Formula; Symmetry; Method; Optical reflectivity R at 550 nm [%]
cubic AgFeFSn; F-43m, no. 216; ML-DFT-r2SCAN; 54.3
orthorhombic La-Pt-Zn compound La2PtZn5; Cmcm, no. 63; ML-DFT-r2SCAN; 60.3
trigonal CaSm2Si2 (calcium samarium silicide); P-3m1, no. 164; ML-DFT-r2SCAN; 45.2
Ba3Cu2Zn4; P-6m2; ML-DFT-r2SCAN; 64.8